crystal & space group & method & daylight through a 10 nm film [%] \\
\hline
Sc2GaSi & P21/m & ML-r2SCAN & 30.5 \\
Hf2Th3ZnRh6 & No. 69 & ML-r2SCAN & 23.9 \\
La2Mn3Si5 & No. 129 & ML-r2SCAN & 24.7 \\
PrRuSi & P4/nmm & ML-r2SCAN & 30.2 \\
PdPtZn & No. 63 & ML-r2SCAN & 27.3 \\
BaMgAu2 & No. 11 & ML-r2SCAN & 38.8 \\
La2MnZnGe2Pt4 & R-3 & ML-r2SCAN & 31.6 \\
TiCr3Al2C2 & P3m1 & ML-r2SCAN & 24.8 \\
TlNiZn2 & No. 59 & ML-r2SCAN & 21.0 \\
Ti2Mn2Sn & No. 65 & ML-r2SCAN & 24.5 \\
Ca3HfTi5VPd18 & No. 1 & ML-r2SCAN & 21.1 \\
Nb2Ag37Te7 & Fddd & ML-r2SCAN+rVV10 & 25.5 \\